Surrogate-model predictions

- Nb2Se3(10-1) [P21/m]/Bi2O2Se(103) [I4/mmm]: ML-r2SCAN+rVV10 (remark: this method failed a lab check: work of separation) work of separation (WoS) 0.54 J m⁻²